# Neural-network predictions for real and hypothetical materials (not simulated directly)

Task: estimate the ML-DFT-r2SCAN result for GeHf4N3 (P63/mmc).
Answer: R_min at the reflectivity dip 61.7 %

Q: What does ML-DFT-r2SCAN give for TbNi3Al9 (Pm) (remark: probably metallic, and in good metals electrons carry most of the heat)?
A: The κ_min is 1.37 W m⁻¹ K⁻¹.

Q: What does ML-DFT-r2SCAN give for CrRh3Si (Cmcm)?
A: The stiffness coefficient c66 is 121.3 GPa.

Q: What does ML-r2SCAN+rVV10 shifted to the HSE06 gap give for CsLiPo2Zn (I-4m2)?
A: The direct absorption edge (α = 1 μm⁻¹) is 1.54 eV.

Task: estimate the ML-r2SCAN+rVV10 shifted to the HSE06 gap result for Cs3Cu2I5 (Pnma).
Answer: direct absorption edge (α = 10 μm⁻¹) 4.74 eV

Task: estimate the ML-r2SCAN+rVV10 result for Bi4SeTe14Th3Tl6 (I-42m).
Answer: electron DOS effective mass 0.65 m₀

Task: estimate the ML-r2SCAN+rVV10 result for AsFe2Pd (P21/m).
Answer: elastic modulus 114 GPa

Task: estimate the ML-r2SCAN+rVV10 result for InLiRa2S5Sr (P3).
Answer: cell volume per atom 27.3 Å^3/atom